compound, space group, case, theory, remark, result
amorphous 46.6HfO₂–39.8SiO₂–13.6Ta₂O₅ (mol%), -, -, ML-r2SCAN+rVV10, a learned potential made the glass, density ρ 6.29 g/cm^3
Ag₃NbS₄, #215, vacant Ag site, ML-r2SCAN with HSE06 band edges, further charges may be stable, trap level Et − Ev (-/0) 0.29 eV
amorphous Si₂₄Ge₂₂As₁₁Te₄₃, -, -, ML-r2SCAN with HSE06's shift, a learned potential made the glass; this method failed a lab check, estimated Tauc optical gap 0.72 eV
"Ta₃Be/amorphous ZrO₂, interfacial oxygen 7 nm⁻²", -, -, ML-r²SCAN, a learned potential made the glass; this method failed a lab check, effective work function (EWF) 3.93 eV
Cs₂BrF₇, #123, -, ML-r²SCAN, -, electron band mass 4.8 m₀
Pt3Sr on amorphous HfO2 with 4.5 O/nm² between them, -, -, ML-r²SCAN, a learned potential made the glass, rigid work of separation 2.87 J m-2
Ba₂YInTe₅, #36, La-on-Ba substitution, "an ML model of the study of a defect (r2SCAN, against HSE06's band edges)", further charges may be stable, "defect formation energy E_f (EF at midgap, most favorable chemical potentials) -0.10 eV"
amorphous SiO₂/HfO₂ gate stack with 75% Lu–25% Tc oxide dipole layer, -, -, ML-r²SCAN, a learned potential made the glass; this method failed a lab check; the HfO2 is largely crystalline, Vth shift -0.218 V
ReCl₂ (001) surface, #64, -, ML-RPBE, -, energy of hydrogen adsorption with the revised Perdew–Burke–Ernzerhof (RPBE) functional 1.04 eV
SrAs₁₅ (001) surface, #2, -, ML-r2SCAN+rVV10, -, surface energy σ 0.28 J m-2
C₆H₁₄CuCl₂O₅, #15, -, ML-r2SCAN+rVV10, -, electron band mass 26.0 m₀
Zr₃As₃Te (310) surface, #217, -, ML-r²SCAN, -, work function φ 4.36 eV
"I4̄ Cu₂ZnSnS₄(001) with a Pnma Li₃PO₄(101) overlayer, fit 2", -, -, ML-r2SCAN+rVV10 with HSE06 band edges, -, VBM of Li₃PO₄ relative to Cu₂ZnSnS₄ -3.32 eV
Co₃In₈Cu (112) surface, #89, -, ML-r²SCAN, -, work function φ 4.19 eV
Pt₂Zn₂Ga, #164, -, "ML-r2SCAN, quasi-harmonic to first order", -, direction-averaged linear expansion coefficient αL(300 K) computed with the r2SCAN functional 12.6 ppm/K
amorphous 60ZnO–16WO₃–12HfO₂–12GeO₂ (mol%), -, -, ML-r²SCAN, a learned potential made the glass, zero-frequency dielectric constant 13.5